Values estimated by a neural network for possibly hypothetical materials

Calculations on the In₀.₆₂₅Ga₀.₃₇₅As–In₀.₉₃₇₅Ga₀.₀₆₂₅As₀.₁₈₇₅P₀.₈₁₂₅ heterointerface grown on InP(110) with ML-HSE06 + SOC (remark: this method failed a lab check) yield a conduction band offset ΔE_c (positive if lower in the first layer) of 0.26 eV.
With ML-DFT (r2SCAN), we obtain for Rb₂CdSe₂O₆ (space group R3̄m, #166) a static relative permittivity of 8.1.
Calculations on the Rh₇In₅(032) surface (space group Pmm2, #25) with ML-DFT (r2SCAN) yield a γ_surf of 1.41 J/m^2.
With ML-DFT (r2SCAN), we obtain for the BaGe₂(100) surface (space group P4₃32, #212) (from the bulk band edges) an ionization energy of 3.19 eV.
With ML-hybrid DFT (HSE06), we obtain for ordered K₀.₅Rb₀.₅Tl₂MoF₆ (space group P1, #1) an estimated energy band gap of 2.90 eV.
Calculations on Ni in Ru at 800 K with ML-DFT (r2SCAN) yield a ΔG_seg (bulk → GB) of -0.38 eV.
Calculations on Fm-3m KBr(110) on Pm-3m TbMg(100) with ML-r²SCAN+rVV10 (remark: this method failed a lab check) yield a work of separation per unit area of 0.61 J/m^2.
With ML-DFT (r2SCAN), we obtain for TiAuNd (space group P2₁/c, #14) an intraband plasma frequency of 1.74 eV.
Calculations on NbRh₂YO₆ (space group P3̄m1, #164) (temperature: 300) with ML-DFT (r2SCAN) yield an average LTC at 300 K excluding isotope scattering, from r2SCAN Boltzmann transport calculations of 10.7 W/mK.
Calculations on CeNaRb₂Cl₆ (space group Fm3̄m, #225) with ML-hybrid DFT (HSE06) yield an estimated energy band gap of 4.62 eV.
Calculations on amorphous Al53Ba24Ag23 oxide with ML-r²SCAN+rVV10 (remark: a learned potential made the glass) yield a formation energy E_f of -2.78 eV atom⁻¹.
Calculations on amorphous 47.7SnO₂·39.4ZrO₂·9.3ZnO·3.6Ga₂O₃ with ML-r²SCAN+rVV10 (remark: a learned potential made the glass) yield a volumetric mass density of 5.99 g/cm3.
With ML-r²SCAN+U, we obtain for Ca4Ti2Mn3Zn2O16 (space group P21) a bulk modulus K of 172 GPa.
Calculations on the PbSnO₃–La₀.₅Y₀.₅Al₀.₂₅Sc₀.₇₅O₃ heterointerface grown on KTaO₃(001) with an ML model of a dielectric-dependent hybrid + SOC (remark: this method failed a lab check) yield a conduction band offset ΔE_c (positive if lower in the first layer) of 2.73 eV.
With ML-r²SCAN with HSE06's shift, we obtain for amorphous Sn₅₆Ag₄Ge₈S₃₂ (remark: a learned potential made the glass; this method failed a lab check) an estimated Tauc band gap of 0.29 eV.
Calculations on Im-3m Fe(110) on P-3m1 Ge2As2Te5(0001) with ML-r²SCAN+rVV10 with HSE06 band edges (remark: this method failed a lab check) yield a barrier height Φ_Bn of 0.01 eV.
Calculations on amorphous Zr77H23 at 1.953 g/cm³ with ML-r²SCAN+rVV10 (remark: a learned potential made the glass) yield a modulus of elasticity of 74 GPa.
With ML-DFT (r2SCAN), we obtain for amorphous Ge₂₁Te₃₄Se₄₅ (remark: a learned potential made the glass) an ε(0) of 13.7.
Calculations on SrLaScZrO6 (space group Pc) with ML-DFT (r2SCAN) yield an effective mass of holes of 3.9 m_0.
With ML-DFT (r2SCAN), we obtain for amorphous Al₀.₆₅Si₀.₃₅O₀.₈₉₁N₀.₅₂₃ (remark: a learned potential made the glass) an estimated E_g including tail states of 3.28 eV.
Calculations on the Sr₀.₅Pb₀.₅Hf₀.₇₅Sn₀.₂₅O₃–SrHfO₃ heterointerface grown on BiAl₀.₇₅Lu₀.₂₅O₃(001) with an ML model of a dielectric-dependent hybrid + SOC (remark: this method failed a lab check) yield a conduction band offset ΔE_c (positive if lower in the first layer) of 1.07 eV.
Calculations on amorphous 52.7In₂O₃·24.4SnO₂·12.2SiO₂·10.7ZnO with ML-DFT (r2SCAN) (remark: a learned potential made the glass) yield an ε(0) of 15.0.
With ML-r²SCAN+rVV10, we obtain for IrNaCsCl₆ (space group Cmc2₁, #36) an effective mass of holes of 7.4 m_0.
With ML-r²SCAN+D3, we obtain for amorphous As43Ga7Se50 (remark: a learned potential made the glass) an energy of formation of -0.09 eV atom⁻¹.